compound, theory, remark, static dielectric constant
"non-crystalline lanthanum titanium aluminum hafnium oxide (Ti/(La+Ti+Al+Hf) = 0.17, Hf/(La+Ti+Al+Hf) = 0.03, Al/(La+Ti+Al+Hf) = 0.02)", ML-r²SCAN, a learned potential made the glass, 25.3
amorphous S64B36 oxynitride with 25% N, ML-r²SCAN, a learned potential made the glass, 5.72
amorphous K95Al5 oxide, ML-r²SCAN, a learned potential made the glass, 10.4
amorphous Pb58Mo42 oxide, ML-r²SCAN, a learned potential made the glass, 19.2
non-crystalline SiBLaOx (Si:B:La = 58:23:19), ML-r²SCAN, a learned potential made the glass, 7.05
amorphous Si28Ge14Te39Se19, ML-r²SCAN, a learned potential made the glass, 11.2
"non-crystalline Zn–Te–Se (22 at.% Zn, 27 at.% Te and 51 at.% Se)", ML-r²SCAN, a learned potential made the glass, 18.4
"non-crystalline Sn–Ge–As (44 at.% Sn, 17 at.% Ge and 39 at.% As)", ML-r²SCAN, a learned potential made the glass, 27.3
non-crystalline AlHfBSrOx (Al:Hf:B:Sr = 69:18:8:5), ML-r²SCAN, a learned potential made the glass, 10.2
non-crystalline AlNbTiOx (Al:Nb:Ti = 45:37:18), ML-r²SCAN, a learned potential made the glass, 16.6
"non-crystalline Si-Sr-O-N (cation ratio Si:Sr = 84:16, N/(N+O) = 0.1)", ML-r²SCAN, a learned potential made the glass, 5.98
non-crystalline GaTiMgSnOx (Ga:Ti:Mg:Sn = 54:22:13:11), ML-r²SCAN, a learned potential made the glass, 14.2